Estimates, from a fitted model

# ML-estimated energy gap [eV]
Zn0.85Hg0.15Te = 1.52
GdYS3 = 2.17
C22Na22N2O2S2 (P21/c, monoclinic) = 2.90
Pb0.1Hg7.4As4Cl6 = 1.80
Ag2Pb0.9Zn0.1O2 = 2.09
LaZn3N0.09As2.91 = 0.30
BaNaVO4 = 3.71
CdH4C4S4Sb6 = 1.63
PbTe0.55Sr0.035Se0.315S0.1 = 0.39
Ba1.2Sr0.8Ca2B4O10 = 5.92
Na0.2Li1.8TiTeO6 = 3.54
P2W4O13 = 1.56
Zn0.97Co0.03O = 3.34
CsCdC3Se3N3 = 3.82
Sn0.03Si0.97 = 1.01
Cu2Cd0.6Mg0.4SiS4 = 2.74
LiGa0.36In0.64S2 = 3.56
K2CdGeSe4 = 2.51
Nd1.9Sc0.1NCl3 = 3.49
Sb2S0.48Se2.52 = 1.19
ZrAg2Se2S = 1.10
HfS1.85Te0.15 = 1.24
Li2Zn0.1Cd2.9Se4O12 (P-1) = 4.81
Gd4V4Bi2O19 = 2.98